Neural-network predictions for possibly hypothetical materials

crystal, space group, system, functional, ionisation energy [eV]
PbPO₃, R3c, "(11-20)-oriented surface, from the bulk band edges", ML-HSE06, 7.0